ML estimates for known or invented materials:

## cadmium beryllium oxide (Cd3BeO4) in No. 121
ML-DFT-r2SCAN results
predicted band-gap energy: 0.7 eV

## Ta3Bi gate on a-ZrO2, interfacial oxygen 7 nm⁻²
ML-DFT-r2SCAN results
remark: a learned potential made the glass; this method failed a lab check
WF_eff: 4.1 eV

## Zn0.3125Cd0.6875S/GaAs0.8125Sb0.1875 heterojunction, (110) orientation, at the in-plane lattice constant of GaAs
ML-HSE06+SOC results
remark: this method failed a lab check
ΔEv (first layer relative to the second layer): -1.8 eV

## scandium aluminum nitride (ScAl3N4) in No. 8, missing aluminum atom, under the most favorable growth conditions for the defect
ML-r²SCAN with HSE06 band edges results
remark: further charges may be stable
formation energy with the Fermi level at midgap: 6.0 eV

## F in Ir at 700 K
ML-DFT-r2SCAN results
Gibbs free energy of grain boundary segregation: -1.5 eV

## cobalt niobium oxide (CoNbO4) in No. 63
ML-r²SCAN+U and HSE06 results
static dielectric constant ε0: 10

## vanadium germanide (V5Ge3) in No. 140, Ge and V on each other's sites, charge: 0
ML-DFT-r2SCAN results
antisite pair formation energy (nearby sites): 2.9 eV

## a-Si0.73Ta0.27O1.474N0.44
ML-DFT-r2SCAN results
remark: a learned potential made the glass
ε(0): 8

## amorphous Co84B8Ti6W2
ML-DFT-r2SCAN results
remark: a learned potential made the glass
energy of formation from the elements: 0.1 eV per atom

## strontium aluminum tantalum oxide (Sr2AlTaO6) in No. 41
ML-DFT-HSE06 results
ΔEf: -3.2 eV per atom

## Cd4Zn2Mg2Te2Se3S3 in No. 8, tellurium self-interstitial
ML-r²SCAN with HSE06 band edges results
remark: further charges may be stable
ε(+/0) − Ev: 0.4 eV

## Na4TeAs3Pd2 in Cmc21
ML-DFT-r2SCAN results
ΔEf: -0.6 eV per atom

## VZn3/Si(110) metal-semiconductor junction
ML-DFT-r2SCAN results
interfacial energy per unit area (γ_int): 0.9 J/m^2

## Be on InP(110)
ML-DFT-r2SCAN results
interfacial energy per unit area (γ_int): 1.6 J/m^2

## Ni with B in solid solution (600 K)
ML-DFT-r2SCAN results
Gibbs free energy of grain boundary segregation: -1.6 eV

## Ba0.5Sr0.5Zr0.75Hf0.25O3/Sr0.5Ca0.5Zr0.75Ti0.25O3 on Sr0.5Ca0.5Zr0.75Ti0.25O3(001)
an ML model of a dielectric-dependent hybrid+SOC results
remark: this method failed a lab check
ΔEc (second layer relative to the first layer): -0.6 eV

## cesium lithium yttrium fluoride (Cs2LiYF6) in No. 160
ML-DFT-r2SCAN results
average electron effective mass: 0.5 mₑ

## Cu with Li in solid solution (400 K)
ML-DFT-r2SCAN results
Gibbs free energy of grain boundary segregation: -0.3 eV

## TiAl(101) on Nb2O5(111) (B-type pentoxide structure)
ML-r²SCAN+rVV10 results
remark: this method failed a lab check
interfacial work of separation: 2.2 J/m^2

## Sr3Ag intermetallic in No. 123, Sr and Ag on each other's sites, charge: 0
ML-DFT-r2SCAN results
antisite pair formation energy (nearby sites): 1.4 eV

## InAgGeS4 in No. 82, germanium-on-indium antisite
ML-r²SCAN with HSE06 band edges results
remark: further charges may be stable
acceptor ionization energy (0/-): 2.0 eV

## RaBaTe2F12 in No. 9
ML-r²SCAN+rVV10 results
predicted band-gap energy: 5.7 eV

## NbNi3/Si(110) metal-semiconductor junction, with S segregation
ML-DFT-r2SCAN results
interfacial energy per unit area (γ_int): 0.0 J/m^2

## cubic BAs(110) with a cubic BaNbO3(110) overlayer
ML-r²SCAN+rVV10 with HSE06 band edges results
remark: this method failed a lab check
ΦBn: 1.3 eV

## trigonal CaMg2Sb2(0001) on top of tetragonal HfO2(101)
ML-r²SCAN+rVV10 results
remark: this method failed a lab check
interfacial work of separation: 0.9 J/m^2

## MgMnAu2 intermetallic in No. 225, neutral missing magnesium atom, Mg-rich chemical potentials
ML-DFT-r2SCAN results
energy of formation: 1.8 eV

## In0.125Al0.875N/Al0.3125Ga0.6875N heterojunction, (0001) orientation, at the in-plane lattice constant of Cd0.25Zn0.75O
ML-HSE06+SOC results
remark: this method failed a lab check
ΔEc (second layer relative to the first layer): -0.3 eV

## CuAu(101)/Sc2Si2O7(111) interface
ML-r²SCAN+rVV10 with HSE06 band edges results
ΦBn: 2.5 eV

## largely disordered Lu3Nb gate on a-HfO2, interfacial oxygen 4.5 nm⁻²
ML-DFT-r2SCAN results
remark: a learned potential made the glass
work per unit area to separate the interface without relaxation: 4.3 J/m^2

## Al0.4375Ga0.5625Sb/In0.625Ga0.375As0.5625Sb0.4375 heterojunction, (001) orientation, at the in-plane lattice constant of GaSb
ML-HSE06+SOC results
remark: this method failed a lab check
ΔEv (first layer relative to the second layer): 0.1 eV

## In0.1875Ga0.8125P/In0.125Al0.875P on Si0.875Ge0.125(001)
ML-HSE06+SOC results
remark: this method failed a lab check
ΔEv (first layer relative to the second layer): 0.5 eV

## ZrOs/Si(110) metal-semiconductor junction
ML-r²SCAN with HSE06 band edges results
remark: this method failed a lab check
ΦBn: 0.3 eV